| compound | space group | case | theory | remark | ε(+1/0) − E_v [eV] |
|---|---|---|---|---|---|
| monoclinic Ga2O3 | C2/m, monoclinic | Zn at the Ga position | ML-r2SCAN meta-GGA | further charges may be stable | 0.6 |
| monoclinic Mg2HfO4 | C2/m, monoclinic | N at the O position | ML-r²SCAN with HSE06 band edges | further charges may be stable | 1.0 |
| triclinic Ba16Ga8Si7SnP8 | P-1, triclinic | Si on the P site | ML-HSE06 hybrid DFT | further charges may be stable | 0.1 |
| tetragonal Cu2CdGeSe4 | I-42m, tetragonal | In at the Cd position | ML-HSE06 hybrid DFT | further charges may be stable | 0.9 |
| monoclinic Li2Mg2US6 | C2/m, monoclinic | S self-interstitial | ML-HSE06 hybrid DFT | further charges may be stable | 0.6 |
| MgCd3Se4 | P-43m | In on Cd's site | ML-r²SCAN+rVV10 with HSE06 band edges | further charges may be stable | 2.0 |
| monoclinic LaSbO4 | P21/c, monoclinic | W at the Sb position | ML-r²SCAN with HSE06 band edges | further charges may be stable | 3.8 |
| orthorhombic Zn3Sb2 | Fmm2, orthorhombic | Zn self-interstitial | ML-r²SCAN+rVV10 with HSE06 band edges | further charges may be stable | 0.3 |
| triclinic Y4GePbS3O7 | P1, triclinic | missing S atom | ML-DD-RSH-CAM | further charges may be stable | 2.0 |
| triclinic Ag2VO2(NbO4) | P-1, triclinic | Ga at the Nb position | ML-HSE06 hybrid DFT | further charges may be stable | 0.3 |
| tetragonal CuCd2GaSe4 | I-42m, tetragonal | Ga on the Cd site | ML-HSE06 hybrid DFT | further charges may be stable | 1.3 |
| orthorhombic Y2WO6 | P212121, orthorhombic | Cl at the O position | ML-HSE06 hybrid DFT | further charges may be stable | 4.0 |